Estimates, from a fitted model

# ML-estimated formation enthalpy per atom [eV/atom]; ML-estimated highest optical mode frequency [cm⁻¹]; ML-estimated volume per atom V₀ [Å³]
V2Te2S9, -0.42 483 22
Nd2Ho2ZnGeO9, -3.24 747 13.6
O4F4, -0.08 1323 14.7
RbZn3Ag5Se6, -0.51 229 23
MnMg3, 0.04 279 19.6
GaOF, -2.61 763 10.8
Sr3V2S8, -1.57 485 23
BiH3, 0.28 2408 16.3
Al3Si5, 0.00 432 17.5
Co3.8Mo9.2, 0.00 319 14.1
Zr0.94Mg0.06H1.5 (Fm-3m, No. 225), -0.54 1278 10.5
Al4La6O15, -3.72 798 13.5
Ni2P5, -0.35 475 14.5
RbPtF5, -2.02 617 15.9
SmNi2Sn2, -0.58 227 19.4
KRb2LuCl6, -2.45 288 32
gold monofluoride, -0.55 421 17.4
V7Ni3HO20, -2.10 1306 12.0
Mn1.3Pt0.7, -0.41 241 14.6
YTl3S3, -1.08 283 27
La3Ti10Mn2O26, -3.31 821 11.5
Cs3Gd2Br9, -2.20 182 37
CoI3, -0.26 224 34
Ba2LuVO6 (Pnma, No. 62), -3.29 851 15.1
Nb2Ru, -0.24 269 16.3
Ge3In2Te6, -0.25 189 29
MnNi2W, -0.07 277 12.5
Ag6P4S9, -0.28 573 21
SePt2, -0.14 237 17.5
Tl6Si3Sb2S12, -0.56 562 26
Si6Rh23, -0.41 342 13.5
Ti3Al2, -0.37 406 16.7